| Crystal | Symmetry | Case | Theory | Remark | Result |
|---|---|---|---|---|---|
| hexagonal GeC | No. 186 | germanium-site iron, in the growth that favours it most | ML-r2SCAN with HSE06 band edges | further charges may be stable | formation energy with Fermi level in mid gap 2.86 eV |
| K2Ti2O3Se2 | C2/m | Se vacancy, in the growth that favours it most | ML-r2SCAN with HSE06 band edges | further charges may be stable | formation energy with Fermi level in mid gap 0.56 eV |
| Hf5Ta2N10 | C2/m | Ba on Hf's site, in the growth that favours it most | ML-r2SCAN with HSE06 band edges | further charges may be stable | formation energy with Fermi level in mid gap 4.85 eV |
| monoclinic SrSnO₃ (strontium tin oxide) | No. 15 | magnesium interstitial | an ML model of the study of a defect (r2SCAN, against HSE06's band edges) | further charges may be stable | defect's formation energy in mid-gap, under the growth that favours it 0.18 eV |